# A fitted model's guesses (not simulated directly)

- Pbcn W2C(010) on F-43m InAs(110), fit 2: ML-r2SCAN+rVV10 with HSE06 band edges (remark: this method failed a lab check) electron barrier -0.35 eV
- C$_7$H$_9$CuIN (space group C2/c, No. 15): ML-r2SCAN+rVV10 shear modulus 5.7 GPa
- HgNi$_2$SiS$_4$ (space group Pmn2$_1$, No. 31), P$_{S}$, in the growth that favours it most: ML-r2SCAN with HSE06 band edges (remark: further charges may be stable) formation energy with Fermi level in mid gap 0.97 eV
- GaB$_4$As$_5$ (space group I$\bar{4}$, No. 82): ML-r2SCAN meta-GGA hole mass 0.314 m_e
- monolayer GaS on VSe2: ML-r2SCAN+rVV10 unrelaxed work of separation 0.26 J/m²
- Al0.875Ga0.125As0.375Sb0.625/In0.125Al0.875As0.125Sb0.875 on InAs(001): ML-HSE06+SOC (remark: this method failed a lab check) hole barrier from the first layer into the second -0.10 eV
- CoSiTe$_4$ (space group P4/mmm, No. 123): ML-HSE06 hybrid DFT predicted band gap 0.00 eV
- Mo (space group Im-3m), dilute V solute: ML-r2SCAN meta-GGA heat of solution from its element -0.51 eV
- BaPt2Au3 (space group P6/mmm): ML-r2SCAN meta-GGA mean linear thermal expansion at 300 K 13.4 ppm/K
- CaZr(VO4)2 (space group I-4m2): ML-r2SCAN meta-GGA bulk modulus 153 GPa
- C$_{49}$-TiSi$_2$/ZnO(10$\bar{1}$0): ML-r2SCAN meta-GGA interface energy -0.56 J/m²
- Ba2PdAuP2 (space group P-6m2): ML-r2SCAN meta-GGA predicted band gap 0.00 eV
- Y$_4$C$_2$Sb (space group Cmcm, No. 63): ML-r2SCAN meta-GGA predicted band gap 0.00 eV
- a-Al$_{79}$O$_8$H$_{13}$ (at.%, density 2.207 g/cm³): ML-r2SCAN meta-GGA (remark: a learned potential made the glass) static dielectric constant 14.3
- Zr$_3$Ge(100) (P4$_2$/n) contact on Cr$_2$O$_3$(01$\bar{1}$2) (R$\bar{3}$c), coincidence cell 2: ML-r2SCAN+rVV10 with HSE06 band edges (remark: this method failed a lab check) electron barrier 1.51 eV
- Sr7YMn16O48 (space group P-31m): ML-HSE06 hybrid DFT energy of formation -1.90 eV per atom
- GaCuNiMg (space group F$\bar{4}$3m, No. 216): ML-r2SCAN meta-GGA resistivity at 300 K 6.8 μΩ cm
- Cs2TiP4O13 (space group P1): ML-r2SCAN meta-GGA hole mass 15.1 m_e
- AuZnF$_3$ (space group Pmmn, No. 59): ML-HSE06 hybrid DFT electronic permittivity 3.28
- (001)-oriented Bi$_3$Ca surface (space group I4/m, No. 87): ML-r2SCAN meta-GGA surface energy 0.36 J/m²
- monolayer MoSe2 on HfSiS: ML-r2SCAN+rVV10 unrelaxed work of separation 0.30 J/m²
- C14H15ClRh2 (space group No. 4): ML-r2SCAN+rVV10 hole mass 13.4 m_e
- a-(Ta$_2$O$_5$)$_{0.37}$(SiO$_2$)$_{0.507}$(SrO)$_{0.123}$: ML-r2SCAN meta-GGA (remark: a learned potential made the glass) formation energy -2.99 eV/atom
- RbLiCl2 (space group P3121), (01-12) surface, from the bulk band edges: ML-HSE06 hybrid DFT ionization potential 7.61 eV